ordered Sc3CSe1.5S0.5 (P2/m, #10) / ML-r²SCAN+rVV10 / K0 111 GPa
SiAsS (Pca2_1, #29) / ML-r2SCAN / K0 20.6 GPa
Gd10La3Sc3O24 (R-3, #148) / ML-r2SCAN / K0 142 GPa
Cu2Mg13O16 (C2/m) / ML-r2SCAN / K0 158 GPa
Ce3Sm3V2O12 (Amm2, #38) / ML-PBEsol / K0 161 GPa
PdTi3S6 (Fmmm, #69) / ML-r2SCAN / K0 74 GPa
NaTeF6 (P2/m, #10) / ML-r2SCAN / K0 16.0 GPa
Eu3Sc3Al2Pt6 (Pmmm, #47) / ML-r2SCAN / K0 98 GPa
GaMnCo2Pt2Sc2 (P-4m2, #115) / ML-r2SCAN / K0 151 GPa
AuCd3 (Pm-3m) / ML-r2SCAN / K0 74 GPa
CaPd5C3 (I-4m2, #119) / ML-r2SCAN / K0 154 GPa
MgIn (R-3m, #166) / ML-r2SCAN / K0 45.4 GPa
KCdBr3 (C2/c) / ML-r²SCAN+rVV10 / K0 21.7 GPa
C5H8N2O2 (R-3m, #166) / ML-r²SCAN+rVV10 / K0 16.3 GPa
Ti2GaSnC (R3m, #160) / ML-r2SCAN / K0 125 GPa
Sr3Al2Se2 (P2/c) / ML-r2SCAN / K0 37.8 GPa